Task: estimate the ML-r²SCAN+rVV10 result for Fm-3m Ir2P(100) on Fd-3m Lu2Sn2O7(110) (remark: this method failed a lab check).
Answer: ideal work of separation (W_sep) 1.56 J/m²

Task: estimate the ML-DFT (r2SCAN) result for amorphous TaZrOx (Ta:Zr = 68:32) (remark: a learned potential made the glass).
Answer: static dielectric constant 20.1